Estimates for ideal, clean interfaces

surrogate r2SCAN+rVV10 run on Fm-3m Pt(111) on Fm-3m HfO2(110) (remark: this method failed a lab check: work of separation) finished: interface separation energy = 1.66 J m⁻²
surrogate r2SCAN+rVV10 run on Ir4Si5(001) (P21/m)/WC(10-11) (P-6m2) finished: interface separation energy = 4.23 J m⁻²